According to ML-r²SCAN, Mo3Al4B2 in No. 63 has an electronic density of states at the Fermi level N(E_F) of 0.312 per eV per atom.
According to ML-r²SCAN+rVV10, rhombohedral SrSn2As2 (0001) on top of 413 MAX phase AlTi4N3 (0001) has a contact potential difference (CPD) of -1.06 eV.